Rough figures, taken from calculations and perturbed at random

{"compound": "InP", "system": "magnesium-for-indium substitution next to hydrogen at an interstitial site (Mg_In–H_i)", "method": "approximate HSE06", "E_bind (energy cost of separating the pair) for p-type limit, EF = Ev [eV]": 0.48}
{"compound": "GaN", "system": "manganese-for-gallium substitution next to a silicon-for-gallium substitution (MnGa–SiGa)", "method": "approximate HSE06", "E_bind (energy cost of separating the pair) for neutral defects [eV]": 2.15}